Estimates, from a fitted model

The room-temperature ML-estimated bulk modulus in Mn2Br2O7 is 21.0 GPa.
The ML-estimated bulk modulus of Rb3Ti2CuSb12 is of order 23 GPa.
BCa2N (ML-estimated bulk modulus B: 59 GPa)
In addition, the ML-estimated bulk modulus of V0.92Ta0.08N0.927 (P-6m2) is 286 GPa.
Here we consider NdFeAs4, which has an ML-estimated bulk modulus of 121 GPa.
The ML-estimated modulus of compression of SiB2 is 210 GPa (room temperature).
Update: CaAl ML-estimated volume modulus is 49 GPa.